Task: estimate the ML-DFT (r2SCAN) result for Zr2Rh/SiGe(001).
Answer: specific interface energy γ_i -0.51 J m-2

Task: estimate the ML-DFT (r2SCAN) result for Fe2Ga4Al (P4/mbm).
Answer: formation energy -0.05 eV atom⁻¹

Task: estimate the ML-r2SCAN+rVV10 result for SrLa4Se5 (C2/m).
Answer: Drude plasma energy ħΩ_p 3.75 eV

Q: What does ML-r2SCAN+rVV10 give for Mg3Cd4SnTe8 (P63)?
A: The isotropic average of the lattice thermal conductivity tensor at 300 K without isotopic disorder (phonon Boltzmann equation, r2SCAN meta-GGA) is 1.22 W/mK.